# A fitted model's guesses for materials that may not exist (not first-principles results)

[ML-r2SCAN] ScPt4Zn3 in I4/mmm: ω_p = 5.31 eV
[ML-r2SCAN] Ru₄Si₃V in Im-3m: ω_p = 2.98 eV
[ML-r²SCAN+rVV10] Bi₂La₃Nb₄S₁₂ in P-3m1: ω_p = 1.81 eV
[ML-r2SCAN] Rh₇Sr in Fm-3m: ω_p = 6.61 eV
[ML-r2SCAN] ScZn₄ in I4/mmm: ω_p = 6.48 eV
[ML-r2SCAN] BaIn₆La in Pmm2: ω_p = 3.53 eV
[ML-r2SCAN] HfMn₂Si₂ in I4/mmm: ω_p = 3.99 eV
[ML-r2SCAN] ordered Mg₀.₄Zn₀.₆Al in Ibam: ω_p = 5.85 eV
[ML-r2SCAN] As₂CaRh₃ in C2/m: ω_p = 2.41 eV
[ML-r2SCAN] Ti5Fe4Si5Ni6 in P-42m: ω_p = 1.69 eV
[ML-r2SCAN] BHf₂InZr in P4/mmm: ω_p = 3.17 eV
[ML-r2SCAN] LiPdY in C2/m: ω_p = 3.57 eV
[ML-r2SCAN] Al₃Au₃Co₁₁Sc₃Ti₆Zr₂ in Pm: ω_p = 1.85 eV
[ML-r2SCAN] Cu₄Ga₉P₈Ru₆ in P3m1: ω_p = 2.66 eV
[ML-r2SCAN] Fe₄Ge₄Hf₂Zr in C2/m: ω_p = 1.68 eV
[ML-r²SCAN+rVV10] S₄SbV in P2/m: ω_p = 1.00 eV